Surrogate-model predictions

| compound | functional | remark | work of separation [J m⁻²] |
|---|---|---|---|
| ScPt3(111) [Pm-3m] on a LaZn5(0001) [P6/mmm] substrate | surrogate r2SCAN+rVV10 | - | 3.58 |
| RuTe2(100) [Pa-3] on a Ba2PCl(10-14) [R-3m] substrate | surrogate r2SCAN+rVV10 | - | 0.73 |
| HfIr3(111) [Pm-3m] on a SrPd5(0001) [P6/mmm] substrate | surrogate r2SCAN+rVV10 | - | 4.37 |
| Fm-3m Fe3Al(110) on Im-3m Ta(110) | surrogate r2SCAN+rVV10 | - | 4.68 |
| P-3m1 Ti2O(01-11) on P42/mnm RuO2(101) | surrogate r2SCAN+rVV10 | - | 4.57 |
| AgMg(110) on V-ended V3Si(001) (A15 structure) | surrogate r2SCAN+rVV10 | this method has passed no lab check, and failed one on pairs that react | 2.42 |
| Ca(111) on MoSi2(101) (molybdenum disilicide structure) | surrogate r2SCAN+rVV10 | this method has passed no lab check, and failed one on pairs that react | 2.35 |
| Au(100) [Fm-3m] on a NiS(02-21) [R3m] substrate | surrogate r2SCAN+rVV10 | - | 1.41 |
| I41/amd Sn(100) on P63/mmc K3Sb(10-11) | surrogate r2SCAN+rVV10 | this method failed a lab check: work of separation | 0.63 |
| SrGeTeO6(11-20) [P312] on a BeO(10-10) [P63mc] substrate | surrogate r2SCAN+rVV10 | - | 1.11 |
| Fe(110) coating on ZrO2(210) (polar orthorhombic hafnia type) | surrogate r2SCAN+rVV10 | this method failed a lab check: a work of adhesion's change between two substrates | 1.41 |
| PdHg(101) [P4/mmm] on a CrB(021) [Cmcm] substrate | surrogate r2SCAN+rVV10 | - | 3.11 |
| Mo(110) [Im-3m] on a GaO2H(100) [Pnma] substrate | surrogate r2SCAN+rVV10 | this method failed a lab check: work of separation | 1.38 |
| Zr2Si(211) [I4/mcm] on a GeTe(111) [Fm-3m] substrate | surrogate r2SCAN+rVV10 | this method failed a lab check: work of separation | 1.93 |
| Im-3m Cr(100) on Pm-3m LiTl(100) | surrogate r2SCAN+rVV10 | - | 2.08 |
| CoGe2(201) [Cmce] on a HfB2(0001) [P6/mmm] substrate | surrogate r2SCAN+rVV10 | - | 4.65 |
| Pd(111) on YPO4(100) (zircon structure) | surrogate r2SCAN+rVV10 | this method failed a lab check: a work of adhesion's change between two substrates | 0.84 |
| R-3m NiCl2(0001) on P-3m1 MgBr2(0001) | surrogate r2SCAN+rVV10 | - | 0.21 |
| Co3O4(110) [Fd-3m] on an AlAs(110) [F-43m] substrate | surrogate r2SCAN+rVV10 | - | 1.95 |
| P63/mmc Ti(0001) on P-6m2 ZrTe(10-11) | surrogate r2SCAN+rVV10 | - | 3.22 |
| PdGa(100) [P213] on a PtAl(100) [P213] substrate | surrogate r2SCAN+rVV10 | - | 3.24 |
| TiGe2(010) [Fddd] on a Ta2Si(112) [I4/mcm] substrate | surrogate r2SCAN+rVV10 | - | 3.91 |
| Fm-3m Th(110) on Fd-3m Lu2Sn2O7(110) | surrogate r2SCAN+rVV10 | this method failed a lab check: work of separation | 4.51 |
| LaMg(111) [Pm-3m] on a BaMoO3(100) [Pm-3m] substrate | surrogate r2SCAN+rVV10 | - | 2.98 |